Machine-learning estimates, not calculations

1. wurtzite GaN, Ta_Ga-V_N complex: surrogate HSE06 binding energy (positive if they attract) (between neutral defects) 2.11 eV
2. 4H-SiC, Mn_i defect paired with the Ti-on-Si substitution at nearest-neighbour distance: ML-estimated HSE06 pair binding energy at total charge 0 0.87 eV
3. monoclinic HfO2, nearest-neighbour configuration of an extra Na atom between lattice sites and Sc occupying one Hf site: ML-predicted HSE06 fixed-charge binding energy for Sc_Hf(-1) + Na_i(+1) → Sc_Hf–Na_i(0) 0.53 eV
4. diamond cubic Si, substitutional Se on the Si site next to a single Cu interstitial: ML-HSE06 charge-conserving binding energy for Se_Si(+1) + Cu_i(+1) → Se_Si–Cu_i(+2) -0.14 eV
5. quartz (SiO2) in P3221, first-neighbour pair formed by B occupying one Si site and the C interstitial: ML-estimated HSE06 charge-conserving binding energy for B_Si(-1) + C_i(+2) → B_Si–C_i(+1) 4.92 eV
6. alpha-Al2O3, one Li atom in an interstitial position and Zr occupying one Al site side by side: estimated HSE06 binding energy (positive if they attract) (Zr_Al(+1) + Li_i(+1) → Zr_Al–Li_i(+2)) -0.34 eV
7. monoclinic ZrO2, Ca_Zr-P_O pair: ML-estimated HSE06 pair binding energy at total charge -3 -0.4 eV